Crystal  Functional  Interface energy [J m-2]
Zr₂Cu deposited on AlP(001)  ML-r2SCAN meta-GGA  -0.42
Rh2Sn on ZnO(0001)  ML-r2SCAN meta-GGA  1.23
Sc3Si5 on AlN(10-10)  ML-r2SCAN meta-GGA  1.39
Hf₂Si deposited on AlGaN₂(0001)  ML-r2SCAN meta-GGA  -0.63
Zr₃Au deposited on α-Ga₂O₃(0001)  ML-r2SCAN meta-GGA  -4.53
ErAu deposited on InGaP₂(110)  ML-r2SCAN meta-GGA  -0.46
PdSn₄ deposited on AlAs(001)  ML-r2SCAN meta-GGA  0.71
MoNi₄ deposited on GaN(0001)  ML-r2SCAN meta-GGA  2.07
VB deposited on CdZnTe₂(001)  ML-r2SCAN meta-GGA  2.32
YAu on AlAs(001)  ML-r2SCAN meta-GGA  -0.16
VH2 on c-BN(110)  ML-r2SCAN meta-GGA  3.10
SrVO₃ deposited on AlP(001)  ML-r2SCAN meta-GGA  -1.76
MgAu deposited on Ge(111)  ML-r2SCAN meta-GGA  0.69
NiB deposited on ZnO(0001)  ML-r2SCAN meta-GGA  0.91
TaNi₂Ga deposited on O-terminated diamond(111)  ML-r2SCAN meta-GGA  -4.29
Sb deposited on BP(001)  ML-r2SCAN meta-GGA  0.99
La₂Sb deposited on GaN(0001)  ML-r2SCAN meta-GGA  0.50
TiS deposited on ZnO(000-1)  ML-r2SCAN meta-GGA  -2.56
NiAl deposited on Si(111), with Sr segregated at the interface  ML-r2SCAN meta-GGA  0.68
Ta3B4 on β-Ga2O3(100)  ML-r2SCAN meta-GGA  1.26
Tb deposited on c-BN(001)  ML-r2SCAN meta-GGA  1.00
V₃Si deposited on H-terminated diamond(001)  ML-r2SCAN meta-GGA  2.56
Ca₃Au deposited on Ga₂AsSb(110)  ML-r2SCAN meta-GGA  -1.28
TiIr deposited on GaN(000-1)  ML-r2SCAN meta-GGA  0.26